## PbGe0.5Zr0.5O3/LaScO3 heterostructure on a (001) SrTiO3 substrate
an ML model of a dielectric-dependent hybrid + spin-orbit coupling results
remark: this method failed a lab check
valence band offset (PbZr0.5Ge0.5O3 relative to LaScO3): 0.7 eV

## β-AlGaO3/β-Al0.25In0.25Ga1.5O3 heterostructure on a (010) β-Al0.75In0.25GaO3 substrate
an ML model of a dielectric-dependent hybrid + spin-orbit coupling results
remark: this method failed a lab check
valence band offset (β-AlGaO3 relative to β-Al0.25In0.25Ga1.5O3): 0.0 eV

## SrHfO3/Sr0.5Ba0.5TiO3 heterostructure on a (001) NdScO3 substrate
an ML model of a dielectric-dependent hybrid + spin-orbit coupling results
remark: this method failed a lab check
valence band offset (SrHfO3 relative to Ba0.5Sr0.5TiO3): -0.9 eV

## β-Ga1.25Al0.75O3/β-Al0.25In0.25Ga1.5O3 heterostructure on a (001) β-Al0.75In0.25GaO3 substrate
an ML model of a dielectric-dependent hybrid + spin-orbit coupling results
remark: this method failed a lab check
valence band offset (β-Al0.75Ga1.25O3 relative to β-Al0.25In0.25Ga1.5O3): -0.1 eV